According to ML-r2SCAN with HSE06 band edges, F_O in BaGe(PO4)2 (space group C2/m, No. 12) (at the chemical potential limit most favorable to the defect) (remark: further charges may be stable) has a formation energy for EF in the middle of the band gap of 0.77 eV. At the ML-r2SCAN+rVV10 with HSE06 band edges level, Zr on S's site in P2Se2S (space group C2/c) (in the growth that favours it most) (remark: further charges may be stable) shows a formation energy for EF in the middle of the band gap of 3.26 eV. According to an ML model of the study of a defect (r2SCAN+rVV10, against HSE06's band edges), P_Se in HgSe (space group P3221, No. 154) (remark: further charges may be stable) has a defect formation energy for a midgap Fermi level, minimized over the allowed atomic chemical potentials of 0.67 eV. According to ML-r2SCAN with HSE06 band edges, Ce_i in Ra2CeO4 (space group Pbam, No. 55) (at the chemical potential limit most favorable to the defect) (remark: further charges may be stable) has a formation energy for EF in the middle of the band gap of 1.24 eV. At the ML-r2SCAN+rVV10 with HSE06 band edges level, Mn_In in AgInTe2 (space group I-42d, No. 122) (at the chemical potential limit most favorable to the defect) (remark: further charges may be stable) shows a formation energy for EF in the middle of the band gap of 0.22 eV. At the ML-r2SCAN with HSE06 band edges level, Pt_P in PAuPtS3 (space group P212121, No. 19) (at the chemical potential limit most favorable to the defect) (remark: further charges may be stable) shows a formation energy for EF in the middle of the band gap of 2.22 eV. At the ML-r2SCAN with HSE06 band edges level, Be_In in BeIn2O4 (space group P21/m, No. 11) (at the chemical potential limit most favorable to the defect) (remark: further charges may be stable) shows a formation energy for EF in the middle of the band gap of 1.77 eV. At the ML model of the study of a defect (r2SCAN, against HSE06's band edges) level, Si_Al in ordered Ga0.75Al0.25P (space group P-43m, No. 215) (remark: further charges may be stable) shows a defect formation energy for a midgap Fermi level, minimized over the allowed atomic chemical potentials of 0.11 eV. At the ML-r2SCAN with HSE06 band edges level, Ni_Zn in ZnS (space group F-43m, No. 216) (at the chemical potential limit most favorable to the defect) (remark: further charges may be stable) shows a formation energy for EF in the middle of the band gap of 0.41 eV. According to an ML model of the study of a defect (r2SCAN, against HSE06's band edges), Ir_i in AgCu2TaTe2S2 (space group P222, No. 16) (remark: further charges may be stable) has a defect formation energy for a midgap Fermi level, minimized over the allowed atomic chemical potentials of 3.07 eV. At the ML-r2SCAN with HSE06 band edges level, Va_Te in ScInTe3 (space group R3m, No. 160) (at the chemical potential limit most favorable to the defect) (remark: further charges may be stable) shows a formation energy for EF in the middle of the band gap of 1.25 eV. According to ML-r2SCAN with HSE06 band edges, Ag_Se in Cu3PSe4 (space group I-42m, No. 121) (at the chemical potential limit most favorable to the defect) (remark: further charges may be stable) has a formation energy for EF in the middle of the band gap of 1.52 eV. At the ML-r2SCAN with HSE06 band edges level, Dy_i in Dy2OSe2 (space group P21/c, No. 14) (at the chemical potential limit most favorable to the defect) (remark: further charges may be stable) shows a formation energy for EF in the middle of the band gap of 4.64 eV. According to ML-r2SCAN with HSE06 band edges, H_i in Sr3Al3Ge2SbO14 (space group P321, No. 150) (at the chemical potential limit most favorable to the defect) (remark: further charges may be stable) has a formation energy for EF in the middle of the band gap of 0.58 eV. At the ML-r2SCAN with HSE06 band edges level, interstitial H in Cu2SiS3 (space group Cmc21) (in the growth that favours it most) (remark: further charges may be stable) shows a formation energy for EF in the middle of the band gap of 1.59 eV. At the ML-r2SCAN with HSE06 band edges level, S on Se's site in Zn3SeS2 (space group Cc) (in the growth that favours it most) (remark: further charges may be stable) shows a formation energy for EF in the middle of the band gap of 0.00 eV. According to ML-r2SCAN with HSE06 band edges, Na_i in HgP2 (space group Pna21, No. 33) (at the chemical potential limit most favorable to the defect) (remark: further charges may be stable) has a formation energy for EF in the middle of the band gap of 1.29 eV. According to an ML model of the study of a defect (r2SCAN+rVV10, against HSE06's band edges), Ag on K's site in KMg3GeAs (space group P4/nmm) (remark: further charges may be stable) has a defect formation energy for a midgap Fermi level, minimized over the allowed atomic chemical potentials of 1.25 eV. At the ML model of the study of a defect (r2SCAN, against HSE06's band edges) level, Tl on Pb's site in Pb2ZrTiO6 (space group I4mm) (remark: further charges may be stable) shows a defect formation energy for a midgap Fermi level, minimized over the allowed atomic chemical potentials of -0.06 eV. At the ML model of the study of a defect (r2SCAN, against HSE06's band edges) level, O_i in ordered K0.5Na0.5GaSO (space group P-1, No. 2) (remark: further charges may be stable) shows a defect formation energy for a midgap Fermi level, minimized over the allowed atomic chemical potentials of 1.89 eV. According to ML-r2SCAN with HSE06 band edges, Va_Ca in AgCaP (space group P4/nmm, No. 129) (at the chemical potential limit most favorable to the defect) (remark: further charges may be stable) has a formation energy for EF in the middle of the band gap of 0.86 eV. At the ML-r2SCAN with HSE06 band edges level, Va_Be in BeGaBO4 (space group R3, No. 146) (at the chemical potential limit most favorable to the defect) (remark: further charges may be stable) shows a formation energy for EF in the middle of the band gap of 2.32 eV. At the ML-r2SCAN with HSE06 band edges level, Si on As's site in RaZn2As2 (space group I4/mmm) (in the growth that favours it most) (remark: further charges may be stable) shows a formation energy for EF in the middle of the band gap of 1.10 eV. At the ML-r2SCAN+rVV10 with HSE06 band edges level, Va_As in MgCd2As2 (space group Ibca, No. 73) (at the chemical potential limit most favorable to the defect) (remark: further charges may be stable) shows a formation energy for EF in the middle of the band gap of 1.24 eV. According to ML-r2SCAN with HSE06 band edges, Na_Ge in GeO (space group P63/mmc, No. 194) (at the chemical potential limit most favorable to the defect) (remark: further charges may be stable) has a formation energy for EF in the middle of the band gap of 0.12 eV. At the ML-r2SCAN+rVV10 with HSE06 band edges level, In vacancy in Hg3In2S6 (space group R3) (in the growth that favours it most) (remark: further charges may be stable) shows a formation energy for EF in the middle of the band gap of 1.59 eV. According to an ML model of the study of a defect (r2SCAN, against HSE06's band edges), C_i in AgCuHgGeTe4 (space group I-4, No. 82) (remark: further charges may be stable) has a defect formation energy for a midgap Fermi level, minimized over the allowed atomic chemical potentials of 4.06 eV. According to an ML model of the study of a defect (r2SCAN, against HSE06's band edges), I_O in KDyO2 (space group R-3m, No. 166) (remark: further charges may be stable) has a defect formation energy for a midgap Fermi level, minimized over the allowed atomic chemical potentials of 3.03 eV. At the ML-r2SCAN with HSE06 band edges level, Va_Sr in SrZrN2 (space group Cmce, No. 64) (at the chemical potential limit most favorable to the defect) (remark: further charges may be stable) shows a formation energy for EF in the middle of the band gap of 3.21 eV. According to ML-r2SCAN with HSE06 band edges, Ge_Bi in Bi2MnS4 (space group Fd-3m, No. 227) (at the chemical potential limit most favorable to the defect) (remark: further charges may be stable) has a formation energy for EF in the middle of the band gap of 0.60 eV. At the ML-r2SCAN+rVV10 with HSE06 band edges level, Cu on Y's site in YCu3Sc2S6 (space group R3) (in the growth that favours it most) (remark: further charges may be stable) shows a formation energy for EF in the middle of the band gap of 0.15 eV. At the ML-r2SCAN with HSE06 band edges level, F_O in mullite-type Bi2Al4O9 (at the chemical potential limit most favorable to the defect) (remark: further charges may be stable) shows a formation energy for EF in the middle of the band gap of 0.15 eV.